# Properties predicted by machine learning (not simulated directly)

CdSe [F-43m, cubic], hydrogen at an interstitial site (H_i)
functional: ML-HSE
remark: further charges may be stable
donor level (+1/0) above Ev: 1.50 eV

rock salt-type VC(001) with an Al(111) overlayer
functional: ML-r2SCAN+rVV10
remark: this method failed a lab check
reversible work per unit area to separate the interface into two free surfaces: 1.85 J/m2

a-Fe72Ir13Zr8P7 (at.%)
functional: ML-r²SCAN
remark: a learned potential made the glass
density ρ: 9.13 g/cm³

Fe5Ge6 [Immm], (001) surface
functional: ML-r²SCAN
workfunction: 4.49 eV

TaS2Te2 homobilayer
functional: ML-r2SCAN+rVV10
remark: this method failed a lab check
energy per unit area required to separate the layers: 0.309 J/m2

SrZrO3–KTaO3 heterointerface on YInO3(001)
functional: an ML model of a dielectric-dependent hybrid + spin-orbit coupling
remark: this method failed a lab check
Ec(KTaO3) - Ec(SrZrO3): -1.84 eV

Al4NiZn [Pnma, orthorhombic]
functional: ML-r²SCAN
ħω_p: 5.53 eV

Ag2PO2(AsO4) [P1], N on O's site
functional: ML-r2SCAN with HSE06 band edges
remark: further charges may be stable
acceptor level (0/−1) above Ev: 1.60 eV